compound	symmetry	functional	average linear CTE at 300 K (r2SCAN) [×10⁻⁶ K⁻¹]
Ba-V-Sr compound BaVSr2	I41/amd, No. 141	ML-r2SCAN, quasi-harmonic to first order	18.5